Surrogate-model predictions

{"formula": "wurtzite ZnO", "case": "pair made of substitutional phosphorus on the zinc site and substitutional lithium on the zinc site", "xc": "ML-HSE", "remark": "shallow levels aren't counted", "trap depth Ec − Et (2+/0) [eV]": 0.34}
{"formula": "cubic GaSb", "case": "pair made of an interstitial iron atom and the antimony vacancy", "xc": "ML-predicted HSE", "remark": "shallow levels aren't counted", "trap depth Ec − Et (0/-) [eV]": 0.37}
{"formula": "hexagonal La₂O₃", "sg": "P3̄m1, No. 164", "case": "pair made of an interstitial iron atom and an interstitial carbon atom", "xc": "estimated HSE", "remark": "shallow levels aren't counted", "trap depth Ec − Et (0/-) [eV]": 1.67}
{"formula": "HfO2", "sg": "Pca21", "case": "Si on Hf's site next to interstitial Fe", "xc": "ML-HSE", "remark": "shallow levels aren't counted", "trap depth Ec − Et (3-/4-) [eV]": 0.44}
{"formula": "alpha-quartz SiO₂", "case": "pair made of an interstitial hydrogen atom and the silicon vacancy", "xc": "surrogate HSE", "remark": "shallow levels aren't counted", "trap depth Ec − Et (+/0) [eV]": 5.58}
{"formula": "fluorite CaF₂", "case": "pair made of an interstitial beryllium atom and substitutional iodine on the fluorine site", "xc": "ML-predicted HSE", "remark": "shallow levels aren't counted", "trap depth Ec − Et (5+/4+) [eV]": 9.26}
{"formula": "theta-Al2O3", "sg": "C2/m", "case": "F on O's site next to Zr on Al's site", "xc": "surrogate HSE", "remark": "shallow levels aren't counted", "trap depth Ec − Et (2+/+) [eV]": 2.06}
{"formula": "β-Ga2O3", "sg": "C2/m", "case": "S on O's site next to Y on Ga's site", "xc": "ML-predicted HSE", "remark": "shallow levels aren't counted", "trap depth Ec − Et (2+/0) [eV]": 2.47}
{"formula": "3C-SiC", "sg": "F-43m", "case": "As on Si's site next to interstitial C", "xc": "ML-estimated HSE", "remark": "shallow levels aren't counted", "trap depth Ec − Et (+/0) [eV]": 0.9}
{"formula": "bixbyite In₂O₃", "sg": "Ia3̄, No. 206", "case": "pair made of substitutional sulfur on the oxygen site and substitutional copper on the indium site", "xc": "ML-estimated HSE", "remark": "shallow levels aren't counted", "trap depth Ec − Et (6+/4+) [eV]": 2.09}
{"formula": "zincblende SiGe", "sg": "F4̄3m, No. 216", "case": "pair made of an interstitial iron atom and substitutional carbon on the silicon site, an ordered alloy", "xc": "ML-predicted HSE", "remark": "shallow levels aren't counted", "trap depth Ec − Et (+/0) [eV]": 0.51}
{"formula": "wurtzite BeO", "case": "pair made of substitutional gallium on the oxygen site and substitutional cadmium on the beryllium site", "xc": "ML-HSE", "remark": "shallow levels aren't counted", "trap depth Ec − Et (3-/5-) [eV]": 0.28}